These calculated values have been blurred a little, so none is exact

According to approximate HSE06, substitutional Ti on the In site adjacent to one Sn atom in place of a host In atom in bixbyite In2O3 has a binding energy (positive if they attract) (Sn_In(+1) + Ti_In(+1) → Sn_In–Ti_In(+2)) of -0.5 eV.
According to approximate r2SCAN, Li_Zn + V_Zn complex with charge -3 in ZnS (F-43m) (zinc-blende) (remark: The guest and the vacancy have formal charges of one sign, so they may repel, and be kept together only by the definition) has a migration barrier (in all three dimensions) of 1.06 eV.